{"compound": "Ca5Sb2Pt8Au3S6", "space_group": "P4/mmm", "system": "(102) surface", "method": "ML-RPBE", "adsorption energy of H by RPBE [eV]": -0.29}
{"compound": "monoclinic Al2GeBi2Se7", "space_group": "No. 6", "method": "ML-optB86b-vdW", "predicted band gap [eV]": 0.86}
{"compound": "rhombohedral Sr2Pt3Co", "space_group": "No. 166", "method": "ML-r2SCAN meta-GGA", "bulk modulus [GPa]": 109}
{"compound": "Fm-3m NaCl(100) on P-1 In4Sn3O12(001)", "method": "ML-r²SCAN+rVV10", "remark": "this method failed a lab check", "work of separation [J/m²]": 0.69}
{"compound": "Hf(0001) on KBr(001) (rock salt structure)", "method": "ML-r²SCAN+rVV10", "remark": "this method failed a lab check", "work of separation [J/m²]": 0.45}
{"compound": "amorphous Si52Mo44Al4 oxide", "method": "ML-r²SCAN with HSE06's shift", "remark": "a learned potential made the glass; this method failed a lab check", "predicted Tauc gap [eV]": 4.26}
{"compound": "Sb impurity in Mo at T = 900 K", "method": "ML-r2SCAN meta-GGA", "free energy of segregation to grain boundaries [eV]": -1.08}
{"compound": "tetragonal BaCr2As2", "space_group": "No. 139", "method": "ML-r2SCAN meta-GGA", "remark": "without LO-TO splitting", "top optical phonon [cm-1]": 253}
{"compound": "orthorhombic RbNa2PO4", "space_group": "No. 33", "method": "ML-r2SCAN meta-GGA", "remark": "without LO-TO splitting", "top optical phonon [cm-1]": 1076}
{"compound": "InGaRuO6", "space_group": "P42/mnm", "method": "ML-r²SCAN+U", "plasma frequency [eV]": 0.85}
{"compound": "(311)-oriented cubic Ni2ScO4 surface", "space_group": "No. 227", "method": "an ML model of the study of adsorption in HSE06 (starting from r²SCAN's structures)", "adsorption energy of H by HSE06 [eV]": -1.73}
{"compound": "1L InSe contacted by PdTe2", "method": "ML-r²SCAN+rVV10 with HSE06 band edges", "remark": "this method failed a lab check", "electron barrier [eV]": 0.66}
{"compound": "trigonal Cu2MoTe3", "space_group": "No. 164", "method": "ML-r2SCAN meta-GGA", "predicted band gap [eV]": 0.00}
{"compound": "monoclinic Mn2ZnRuO8", "space_group": "No. 6", "method": "ML-HSE06 hybrid DFT", "electronic permittivity": 8.2}
{"compound": "Ca3Ti electrode on amorphous Al2O3", "method": "ML-r2SCAN meta-GGA", "remark": "a learned potential made the glass", "unrelaxed work of separation [J/m²]": 3.02}
{"compound": "InP channel with an amorphous P0.6Mg0.4O1.9 dielectric", "method": "ML-r²SCAN with hybrid band edges", "remark": "a learned potential made the glass; this method failed a lab check", "electron barrier [eV]": 4.47}